Machine-learning estimates, not calculations

β-silicon nitride (P6₃/m, hexagonal), C–Zn defect pair (C_Si–Zn_Si) / ML-estimated hybrid DFT (HSE06) / E_bind ((C_Si–Zn_Si)⁴⁻ formed from C_Si²⁻ + Zn_Si²⁻, positive means attraction) -1.12 eV
zinc-blende Si₀.₅Ge₀.₅, B–P defect pair (B_Si–P_Ge), chemically ordered alloy / ML-predicted hybrid DFT (HSE06) / E_bind ((B_Si–P_Ge)⁰ formed from B_Si⁻ + P_Ge⁺, positive means attraction) 0.3 eV
C (Fd-3m), Ba on C's site next to interstitial H / estimated hybrid DFT (HSE06) (remark: shallow levels aren't counted) / charge-state transition level (-/0) referenced to the VBM 2.28 eV
ordered Hf₀.₅Zr₀.₅O₂ (Pc, monoclinic), Fe–Ge defect pair (Fe_Zr–Ge_Zr), chemically ordered alloy / ML-hybrid DFT (HSE06) / E_bind ((Fe_Zr–Ge_Zr)⁵⁻ formed from Fe_Zr³⁻ + Ge_Zr²⁻, positive means attraction) -0.52 eV
m-hafnia, Si–Y defect pair (Si_O–Y_Hf) / surrogate hybrid DFT (HSE06) / E_bind (EF at the CBM, positive means attraction) -0.48 eV
indium phosphide, vacancy–O defect pair (V_In–Oᵢ) / surrogate hybrid DFT (HSE06) / E_bind ((V_In–Oᵢ)²⁻ formed from V_In²⁻ + Oᵢ⁰, positive means attraction) 0.57 eV
diamond cubic Si (Fd-3m), interstitial C next to interstitial Co / ML-predicted hybrid DFT (HSE06) (remark: shallow levels aren't counted) / charge-state transition level (-/0) referenced to the VBM 0.87 eV
4H-SiC (P63mc), P on Si's site next to Sn on Si's site / ML-predicted hybrid DFT (HSE06) / E_bind (neutral defects, positive means attraction) 0.03 eV
gallium phosphide, Cl–Ni defect pair (Cl_P–Ni_Ga) / ML-predicted hybrid DFT (HSE06) (remark: shallow levels aren't counted) / charge-state transition level (-/0) referenced to the VBM 1.92 eV
molybdenite (molybdenum disulphide) (P6₃/mmc, hexagonal), Hf–vacancy defect pair (Hf_Mo–V_Mo) / surrogate hybrid DFT (HSE06) / E_bind (neutral defects, positive means attraction) 1.09 eV
anatase (titanium dioxide), B–vacancy defect pair (B_Ti–V_O) / ML-hybrid DFT (HSE06) (remark: shallow levels aren't counted) / charge-state transition level (+/2+) referenced to the VBM 0.83 eV
gallium nitride, Na–F defect pair (Na_Ga–Fᵢ) / ML-predicted hybrid DFT (HSE06) / E_bind (neutral defects, positive means attraction) 1.98 eV